Formula & Symmetry & Functional & Remark & Result \\
\hline
CaMg₂MnMo₃F₂₆ & P3̄1c & ML-r2SCAN+U & without LO-TO splitting & highest phonon wavenumber at q = 0 (without LO–TO splitting) 741 1/cm \\
(101)-oriented Ba₇PtAg₄ surface & Cm & ML-BEEF-vdW, on RPBE's structures & - & O adsorption energy (BEEF-vdW) -2.19 eV \\
YBi₅Ti₃MoO₁₈ & P1 & ML-DFT-r2SCAN & - & shear elastic modulus 52 GPa \\
InAs0.5625P0.4375/CdS0.6875Se0.25Te0.0625 on InP(110) & - & ML-HSE06 + SOC & this method failed a lab check & conduction band offset of CdS₀.₆₈₇₅Se₀.₂₅Te₀.₀₆₂₅ with respect to InAs₀.₅₆₂₅P₀.₄₃₇₅ -0.02 eV \\
β-Al0.25In0.25Ga1.5O3/β-Al1.25Ga0.75O3 on β-Al0.5Ga1.5O3(010) & - & an ML model of a dielectric-dependent hybrid + SOC & this method failed a lab check & conduction band offset of β-Al₁.₂₅Ga₀.₇₅O₃ with respect to β-Al₀.₂₅In₀.₂₅Ga₁.₅O₃ 1.37 eV \\
Ba3SnO5 & P4/ncc & ML-DFT-r2SCAN & - & shear elastic modulus 30.2 GPa \\
Zr4NbC4 & C2/m & ML-DFT-PBEsol & - & electrical resistivity at 300 K 22.9 uOhm cm \\
Sr₂Ba₂As & C2/c & ML-DFT-r2SCAN & - & shear elastic modulus 8.1 GPa \\